As₄IrSn (C2/m) / ML-r²SCAN / D(E_F) 0.28 per eV per atom
Ga₈Cu₄Yb (I4/mmm) / ML-r²SCAN / D(E_F) 0.28 per eV per atom
CoNb₂Zr₂ (I4/mmm) / ML-r²SCAN / D(E_F) 0.9 per eV per atom
Hg₂Ba₅ (C2/c) / ML-GGA-PBEsol / D(E_F) 1.2 per eV per atom